Estimated by a model fitted to DFT

| Formula | Symmetry | Case | Functional | Remark | Result |
|---|---|---|---|---|---|
| 3C-SiC | - | complex of substitutional Mg on the Si sublattice and a H interstitial | ML-HSE06 | - | binding energy of the complex formed via Mg_Si(-2) + H_i(+1) → Mg_Si–H_i(-1) 2.35 eV |
| theta-Al2O3 | C2/m | substitutional Y on the Al sublattice beside Ga substituting for Al | surrogate HSE06 | - | charge-neutral pair binding energy 0.01 eV |
| monoclinic HfO2 | - | complex of a vacancy on the O sublattice and Te substituting for O at nearest-neighbour separation | surrogate HSE06 | - | binding energy (positive if they attract) (Fermi level at mid-gap) 1.82 eV |
| HfZrO4 | Pc | Ag_Zr-V_Hf pair, an ordered alloy | surrogate HSE06 | shallow levels aren't counted | ε(0/-1) referenced to the valence band edge 0.91 eV |